Rough figures, taken from calculations and perturbed at random.

Q: What is the approximate r²SCAN Gibbs free energy of grain boundary segregation for In in hcp Co at 600 K? A: about -0.58 eV.
Turning to Ti on Si's site next to a vacancy of Si in 4H-SiC (P63mc) (remark: Ti_Si–v_Si(+1) can rearrange into a lower defect; Ti_Si–v_Si(0) can rearrange into a lower defect; Ti_Si–v_Si can rearrange into a lower defect), the approximate HSE06 donor ionization energy (+/0) amounts to 3.00 eV.
We report the approximate r2SCAN+rVV10 with HSE06 band edges VBO (Mo0.75W0.25S2 relative to WSeS) for a vertical WSeS/W0.25Mo0.75S2 heterostructure of monolayers (remark: this method failed a lab check: barrier for holes) as 0.1 eV.
Applied to Br as an interstitial at the interface of Ge on Si(111) (1.95×10¹⁴ per cm²) (remark: another sort of site lies lower), approximate r²SCAN gives the energy change on moving the impurity from bulk germanium to the interface as about 0.02 eV.
The approximate r2SCAN (Ansatz, relaxing) result for the segregation energy normalized by the number of defects of the Co Σ11(113) grain boundary with N at interstitial site 1 is about -0.1 eV.
Method: approximate r2SCAN+rVV10 with HSE06 band edges; property: electron barrier height; structure: a NbRu (110)/SrAl4O7 (001) Schottky contact (remark: this method failed a lab check: a barrier's change between two metals on one substrate); value: 1.89 eV.
At the approximate r2SCAN+rVV10 level, the work per unit area to rigidly separate the interface for the TiSe2/1L-arsenene contact is 0.10 J m⁻².
At the approximate HSE06 level, the pairing energy (Fermi level at the conduction band minimum, energy released on pairing) for Si on Sb's site next to Te on Sb's site in zinc-blende GaSb (F-43m) is about 0.12 eV.
In approximate r2SCAN+rVV10 with HSE06 band edges, the CBO (PtSeTe relative to WSe2) associated with a vertical PtSeTe/WSe2 heterostructure of monolayers is -0.11 eV.
This section concerns the complex formed by In-site Sn and an O vacancy in bixbyite indium sesquioxide (Ia-3), whose E(3+/+) - E_VBM in approximate r²SCAN is about 0.94 eV.
Note that the approximate r²SCAN pairing energy ((V_B-H_i)[+] formed from V_B[0] + H_i[+], energy released on pairing) for a vacancy of B next to interstitial H in BN (F-43m) is about 3.03 eV.
When the Sn-on-Si substitution with 1 Ti, 2 Ge and 2 Si neighbours at the a-Ti0.33(Si,Ge)0.67-on-Si0.5Ge0.5 contact (layer 1, site 2, sample 2) is treated with approximate HSE06 + spin-orbit coupling, the segregation energy E_seg from the bulk is about 0.0 eV.
According to approximate r2SCAN+rVV10, the ideal work of separation for a SiO2 (001) [I-42d]/Cu3NbSe4 (100) junction equals about 0.76 J m⁻².
Approximate HSE06 | Co migration by the interstitial mechanism in YF3 (Pnma, orthorhombic, charge 0, unpaired electrons: 1) | migration barrier along [0 1 0] | 0.2 eV
For a system consisting of N_i diffusion in bulk 2H-molybdenum(IV) sulfide (1- charge state), the approximate r²SCAN migration barrier ΔE_m in all three dimensions (upper limit) is 2.88 eV.
